Estimates, from a fitted model

For each compound: ML-estimated band gap [electronvolts]; ML-estimated atomic volume [Å³]; ML-estimated thermal conductivity [W/(m K)]; ML-estimated Young's modulus E [GPa]
EuCoO3 | 1.3 10.76 5.9 218
K3LiMo2O8 | 4.6 16.86 1.67 35.1
Cl5Fe2Ga4O4 | 2.9 18.29 3.42 50
Sr0.1Pb0.9Se | 0.43 29.0 1.03 66
NaMgP | 1.9 21.4 4.54 63
CsLaS3 | 2.7 30.5 1.00 40.4
FeNiBiI8 | 1.6 37.5 0.490 18.6
FeTe6O13 | 2.5 14.29 1.67 65
Li3BaMnAs3 | 0.61 21.0 1.89 70
Cd3S2I2 | 2.6 28.9 0.77 31.8
Ba2Pb0.98Sr0.02O4 | 1.5 17.54 1.47 103
CuNiO2 (R-3m) | 1.6 10.00 13.7 158
RbCl0.6I0.4O3 | 5.0 18.05 0.74 26.0
Er4ScSbS9 | 1.7 21.7 0.79 85
V3Gd(PbO4)3 | 2.7 14.92 1.46 73
Sr3InAs3 | 1.0 29.2 1.21 63